A fitted model's guesses for materials that may not exist (not calculations).

S-Sb-As glass (19 at.% Sb and 11 at.% As, balance S) / ML-r2SCAN+D3 (remark: a learned potential made the glass) / ΔE_form -0.07 eV atom⁻¹
In0.5Ga0.5As/In0.5Al0.5As0.75Sb0.25 on InP(001) / ML-HSE06+SOC (remark: this method failed a lab check) / conduction band discontinuity ΔEc (positive if higher in In0.5Al0.5As0.75Sb0.25) 0.56 eV
LaSi6WSe3O14 [P212121] / ML-r2SCAN+rVV10 / estimated E_gap 0.96 eV
Al0.9375Ga0.0625P/GaP, strained to AlP (001) / ML-HSE06+SOC (remark: this method failed a lab check) / valence band discontinuity ΔEv (positive if higher in Al0.9375Ga0.0625P) -0.59 eV